Surrogate-model predictions

Cu3Al(001) with a MoSi2(101) overlayer by ML-r2SCAN+rVV10 → interface separation energy 3 J m-2
YSi(010) with a NbAs(001) overlayer by ML-r2SCAN+rVV10 → interface separation energy 2.59 J m-2